At the ML-r²SCAN level, TaSn2 on Si(111), with segregated F shows an interfacial energy γ of -0.2 J/m^2.
At the ML-r²SCAN level, the interface between ZrBi and GaAs(001) shows an interfacial energy γ of 0.1 J/m^2.
At the ML-r²SCAN level, the interface between RuB2 and c-BN(001) shows an interfacial energy γ of 4.2 J/m^2.
According to ML-r²SCAN, CoSn2 on 3C-SiC(001) has an interfacial energy γ of 1.7 J/m^2.
According to ML-r²SCAN, IrSn on 4H-SiC(0001) has an interfacial energy γ of 1.2 J/m^2.
According to ML-r²SCAN, the interface between Ti3AlC2 and In2AsP(110) has an interfacial energy γ of -0.9 J/m^2.
At the ML-r²SCAN level, the interface between ZrAg and AlP(110) shows an interfacial energy γ of 0.0 J/m^2.
According to ML-r²SCAN, the interface between InBi and 3C-SiC(001) has an interfacial energy γ of 1.7 J/m^2.
According to ML-r²SCAN, the interface between Pd and Ge(110) has an interfacial energy γ of -2.8 J/m^2.
At the ML-r²SCAN level, the interface between Mo and ZnS(110) shows an interfacial energy γ of 1.4 J/m^2.
At the ML-r²SCAN level, VRh3 on ZnO(000-1) shows an interfacial energy γ of 1.2 J/m^2.
At the ML-r²SCAN level, PtGe on 6H-SiC(0001) shows an interfacial energy γ of 1.2 J/m^2.
At the ML-r²SCAN level, the interface between V5Si3 and H-terminated diamond(001) shows an interfacial energy γ of 2.8 J/m^2.
At the ML-r²SCAN level, the interface between HfOs and diamond(110) shows an interfacial energy γ of 3.8 J/m^2.
According to ML-r²SCAN, the interface between ZrAg and β-Ga2O3(-201) has an interfacial energy γ of -3.6 J/m^2.
According to ML-r²SCAN, ZrGa on α-Ga2O3(0001) has an interfacial energy γ of -1.9 J/m^2.
At the ML-r²SCAN level, the interface between Ni2In3 and GaN(10-10) shows an interfacial energy γ of 1.7 J/m^2.
At the ML-r²SCAN level, the interface between NiGe and AlP(110) shows an interfacial energy γ of 1.2 J/m^2.
At the ML-r²SCAN level, HfSi2 on Ge(111) shows an interfacial energy γ of 0.7 J/m^2.
At the ML-r²SCAN level, ZrW2 on β-Ga2O3(100) shows an interfacial energy γ of -2.3 J/m^2.
At the ML-r²SCAN level, the interface between Nb3Os and ZnS(110) shows an interfacial energy γ of 0.8 J/m^2.
According to ML-r²SCAN, the interface between NiSb2 and GaP(001) has an interfacial energy γ of 0.9 J/m^2.
At the ML-r²SCAN level, the interface between Pt2Ga3 and CdZnTe2(110) shows an interfacial energy γ of 0.8 J/m^2.
At the ML-r²SCAN level, the interface between CoSi2 and β-Ga2O3(100) shows an interfacial energy γ of 1.0 J/m^2.